HfAg4Zn2Ge (#123) | ML-DFT-r2SCAN | width of hyperbolic range: 0.00 eV
Zn2Cu2SN (#74) | ML-DFT-r2SCAN | width of hyperbolic range: 0.49 eV
YTm2MgSn8Pt4 (#123) | ML-DFT-r2SCAN | width of hyperbolic range: 0.00 eV
Mg2V2Ga2Ni3Pt (P-4m2) | ML-DFT-r2SCAN | width of hyperbolic range: 0.00 eV
Y3AsSe2 (#164) | ML-r2SCAN+rVV10 | width of hyperbolic range: 0.00 eV
Y3Zn3Sn2 (#63) | ML-DFT-r2SCAN | width of hyperbolic range: 0.00 eV
Ac2Co3Zn (#25) | ML-DFT-r2SCAN | width of hyperbolic range: 0.00 eV
Hf18Zn12Ga5Mo3 (#129) | ML-DFT-r2SCAN | width of hyperbolic range: 0.00 eV
Ba10Mg6Ga4Si5 (Pc) | ML-DFT-r2SCAN | width of hyperbolic range: 0.00 eV
Ca4IrSb (#123) | ML-DFT-r2SCAN | width of hyperbolic range: 0.00 eV
HfPt2Al5 (#139) | ML-DFT-r2SCAN | width of hyperbolic range: 0.00 eV
ZnYN2 (#141) | ML-DFT-r2SCAN | width of hyperbolic range: 0.45 eV
Sc6Zn12In13Ni6 (#123) | ML-DFT-r2SCAN | width of hyperbolic range: 0.00 eV
La2Ni4CuGe3 (#115) | ML-DFT-r2SCAN | width of hyperbolic range: 0.00 eV
ScAu (#63) | ML-DFT-r2SCAN | width of hyperbolic range: 0.00 eV
Mg5Au4Al2 (P2/m) | ML-DFT-r2SCAN | width of hyperbolic range: 0.00 eV
Ca2Y2Pd3 (R-3m) | ML-DFT-r2SCAN | width of hyperbolic range: 0.00 eV
Sr2ZrF2 (#139) | ML-DFT-r2SCAN | width of hyperbolic range: 0.45 eV
Pd2HfSi (#63) | ML-DFT-r2SCAN | width of hyperbolic range: 0.00 eV
Y5Zn4Ir (#123) | ML-DFT-r2SCAN | width of hyperbolic range: 0.00 eV
Zr3Pt7Mg2 (#166) | ML-DFT-r2SCAN | width of hyperbolic range: 0.00 eV
La3Zr4Co6Te2As13 (Fmmm) | ML-r2SCAN+rVV10 | width of hyperbolic range: 0.00 eV
SrMg3Cd2F15 (#8) | ML-DFT-r2SCAN | width of hyperbolic range: 0.09 eV
Sr2CdCu3Ge4 (#156) | ML-DFT-r2SCAN | width of hyperbolic range: 0.00 eV